Rough figures, taken from calculations and perturbed at random

Within approximate HSE06, the C_N substitutional defect paired with Mg occupying one B site at nearest-neighbour distance in BN [F-43m] is found to have a position of the -1/-2 level above the VBM of 3.88 eV.
The Cl_S-F_S pair in 2H-MoS2 [P63/mmc] was studied in approximate HSE06, where its E(0/-1) − E_VBM equals 1.76 eV.
Within approximate HSE06, Hf replacing a Si atom next to Zr substituting for Si in α-quartz SiO2 is found to have a thermodynamic +1/0 level above the valence band of 0.57 eV.
Within approximate HSE06, boron at a silicon site paired with a hydrogen atom at an interstitial site in HfSiO4 [I41/amd] is found to have a transition level above valence band (+1/0) of 0.77 eV.
The N-on-O substitution in the first coordination shell of one N atom in place of a host O atom in bixbyite Sc2O3 was studied in approximate HSE06, where its position of the +1/-2 level above the VBM equals 3.93 eV.
Within approximate HSE06, the first-neighbour pair formed by a single Be atom replacing Ga and the H interstitial in zinc-blende GaAs [F-43m] (remark: at or just beyond a band edge in HSE06) is found to have a transition level above valence band (0/-2) of 1.53 eV.
Within approximate HSE06, the nearest-neighbour pair of the S_O substitutional defect and a single Si atom replacing Hf in monoclinic HfO2 [P21/c] (remark: some electrons of S_O–Si_Hf(-2) may be the host's own; a level of S_O–Si_Hf may be missing) is found to have a 0/-2 charge-state transition energy above the VBM of 5.06 eV.
The V_Al defect and the Ca_Al substitutional defect on neighbouring sites in corundum (Al2O3) was studied in approximate HSE06 (remark: Ca_Al–v_Al can rearrange into a lower defect), where its energy of the -2/-3 transition above the valence band top equals 2.1 eV.
Within approximate HSE06, a vacancy left by a missing Si atom and a single O interstitial on neighbouring sites in silicon is found to have a 0/-1 level, VBM-referenced of 1.26 eV.
Within approximate HSE06, substitutional N on the Ge site and the In-on-Ge substitution side by side in diamond-cubic Ge [Fd-3m] (remark: at or just beyond a band edge in HSE06) is found to have a thermodynamic -1/-2 level above the valence band of 0.58 eV.
A single W atom replacing Hf immediately neighbouring the Al-on-Zr substitution in HfZrO4 [Pc] (an ordered alloy) was studied in approximate HSE06, where its (+1/0) level measured from the valence band maximum equals 3.21 eV.
C on O's site next to Mg on Ga's site in beta-Ga2O3 was studied in approximate HSE06 (remark: the host may rearrange around C_O–Mg_Ga(+1)), where its ε(+1/0) referenced to the valence band edge equals 3.57 eV.